Crystal	Symmetry	Method	Splitting of the top two valence bands [eV]
NaLaGeS4	Iba2	ML-DFT (r2SCAN)	0.03
RbBaZnIO6	F-43m	ML-DFT (r2SCAN)	0.00